Note: every value here is a machine-learned estimate of the named method's result; none was calculated or measured. Some random noise has been added.

The solute segregation energy (energy with the dopant at its preferred interface site less that with it in the semiconductor) that ML-estimated r2SCAN assigns to NiSi2 on SiGe(001) with H at an interstitial site at the interface (remark: an idealized interface) is about -1.4 eV.
When the Ni3Ge/Ge(110) interface with C at an interstitial site (remark: an idealized interface) is treated with ML-estimated r2SCAN, the best-site segregation energy is about -2.0 eV.
Based on ML-estimated r2SCAN, the segregation energy (best interface site versus semiconductor bulk, negative values favour pile-up) for substitutional Mg on the Ge site in the interfacial region of Na (bcc)/Ge(111) (remark: an idealized interface) is estimated at about -0.8 eV.
For substitutional Sb on the Si site sitting between the Ni3Sn4 film and the Si(111) surface (remark: an idealized interface), we find the ML-estimated r2SCAN dopant segregation energy (best interface site relative to the semiconductor interior, negative if the interface is preferred) to be -1.0 eV.
For the La5Si3 (relaxed from COD 1531377)/SiGe(001) heterointerface hosting substitutional Sn (remark: an idealized interface), ML-estimated r2SCAN gives the segregation energy (energy change on moving the dopant from inside the semiconductor to its most stable interface site) as -0.80 eV.
The predicted segregation energy (best interface site versus semiconductor bulk, negative values favour pile-up) for N on a host lattice site at the Si(001) face beneath a layer of TiCu (remark: an idealized interface), using ML-estimated r2SCAN, is -2.6 eV.
Property: segregation energy per dopant atom; system: one Ni atom in an interstitial position located at the Si(001)/Sc3Si5 (AlB2 type with ordered vacancies) boundary (remark: an idealized interface); ML-estimated r2SCAN value: -2.0 eV.
